Surrogate-model predictions

Pm-3m YMg(100) on Fd-3m La2Sn2O7(100) / ML-predicted r2SCAN+rVV10 (remark: this method failed a lab check: work of separation) / interface separation energy: 3.65 J/m²
Ti(10-10)/RuO2(100) stack / ML-predicted r2SCAN+rVV10 / interface separation energy: 7.91 J/m²
TaN(11-20) (P-6m2)/PtIn2(110) stack / ML-predicted r2SCAN+rVV10 / interface separation energy: 2.36 J/m²
Ni(110)/La2SiO5(100) stack / ML-predicted r2SCAN+rVV10 (remark: this method failed a lab check: work of separation) / interface separation energy: 1.54 J/m²
Rh(111) coating on corundum-structured Ga2O3(11−20) / ML-predicted r2SCAN+rVV10 (remark: this method failed a lab check: a work of adhesion's change between two substrates) / work of interfacial separation per unit area: 1.75 J/m²
hexagonal NbN(10-11)/WSe2(0001) stack / ML-predicted r2SCAN+rVV10 (remark: this method failed a lab check: work of separation) / interface separation energy: 1.45 J/m²
P63/mmc Tc(10-11) on I4/mcm Zr2Ni(101) / ML-predicted r2SCAN+rVV10 / interface separation energy: 4.9 J/m²
YOF(0001)/Ag2ZnSiS4(010) stack / ML-predicted r2SCAN+rVV10 / interface separation energy: 0.49 J/m²
Pm-3m NdHg(100) on P63/mmc Mg(0001) / ML-predicted r2SCAN+rVV10 / interface separation energy: 1.52 J/m²
Fm-3m HfO2(111) on Pn-3m SiC2N4(111) / ML-predicted r2SCAN+rVV10 / interface separation energy: 1.29 J/m²
RbGeI3(100)/FeSe2(101) stack / ML-predicted r2SCAN+rVV10 / interface separation energy: 0.38 J/m²
TaSe3(001)/LaPt2(110) stack / ML-predicted r2SCAN+rVV10 / interface separation energy: 1.67 J/m²